Estimates for ideal, clean interfaces

Within estimated r²SCAN+rVV10, ZnPdF6(0001) covered by InP(111)A is found to have a work of separation of 2.65 J/m².